Neural-network predictions for real and hypothetical materials (not calculations)

1. orthorhombic La3CeO4Br4 (Pmm2): ML-r²SCAN ΔHf (incl. SOC) -3.3 eV/atom
2. orthorhombic Th2CoSi10 (Pbam): ML-r²SCAN ΔHf (incl. SOC) -0.3 eV/atom
3. PuLaO3 (I-4): ML-r²SCAN ΔHf (incl. SOC) -3.6 eV/atom
4. trigonal Y3Sb2Te (P-3m1): ML-r2SCAN+rVV10 ΔHf (incl. SOC) -1.5 eV/atom